Estimates for ideal, clean interfaces

Formula, Theory, Remark, Work of separation [J/m²]
film of zirconium carbide (100) [Fm-3m] on Nb3B4(001) [Immm], ML-r2SCAN+rVV10, -, 3.3
film of Cr3C(010) [Pnma] on SrGeTeO6(11-20) [P312], ML-r2SCAN+rVV10, this method failed a lab check: work of separation, 4
film of MgPd(100) [Pm-3m] on iron(100) [Im-3m], ML-r2SCAN+rVV10, -, 2.5
film of barium metaniobate (021) [C222_1] on barium oxide (100) [Fm-3m], ML-r2SCAN+rVV10, -, 0.6
film of tantalum diarsenide (20-1) [C2/m] on molybdenum dioxide (001) [P4_2/mnm], ML-r2SCAN+rVV10, -, 1.7
P6/mmm NbAu2(10-11) on P21/m TaSe3(001), ML-r2SCAN+rVV10, -, 1.4
film of germanium telluride (110) [Fm-3m] on copper aluminum diselenide (101) [I-42d], ML-r2SCAN+rVV10, -, 0.6
Pm-3m TbHg(111) on Pbcn W2C(010), ML-r2SCAN+rVV10, -, 3.9